| Formula | Space group | Theory | Remark | Highest-frequency Γ mode without LO–TO splitting [1/cm] |
|---|---|---|---|---|
| AlGeSbO6 | R-3 | ML-r2SCAN+U | without LO-TO splitting | 796 |
| Ca2YAl3O8 | P63/m | ML-r2SCAN | without LO-TO splitting | 897 |
| Al3Cd2CuS5 | I41md | ML-r2SCAN+rVV10 | without LO-TO splitting | 500 |
| FrZn2HP2O8 | Cmce | ML-r2SCAN | without LO-TO splitting | 2054 |
| Ba2ZnRu2OS6 | P-42_1m | ML-r2SCAN | without LO-TO splitting | 704 |
| Sm2In3Ni2WO12 | P2_1 | ML-r2SCAN+U | without LO-TO splitting | 729 |
| Ca12V7WO32 | P1 | ML-r2SCAN | without LO-TO splitting | 930 |
| CrTiSbO6 | Cmm2 | ML-r2SCAN+U | without LO-TO splitting | 790 |
| CsBaCaGaF8 | P3m1 | ML-r2SCAN | without LO-TO splitting | 543 |
| RbSO3F | Pnma | ML-r2SCAN+U | without LO-TO splitting | 1300 |
| Sr9Mn2Ge7O27 | Cc | ML-r2SCAN | without LO-TO splitting | 866 |
| BaS9 | P-3m1 | ML-r2SCAN+rVV10 | without LO-TO splitting | 527 |